# Properties predicted by machine learning for real and hypothetical materials

We ran ML-r²SCAN+rVV10 on cubic lanthanum calcium oxide La3CaO in #221 and found that its elastic modulus (E) is 70 GPa.
We ran ML-r²SCAN+rVV10 on a bcc niobium(111)/orthorhombic MgTe2O5(110) stack and found that its interfacial dipole energy is -0.9 eV.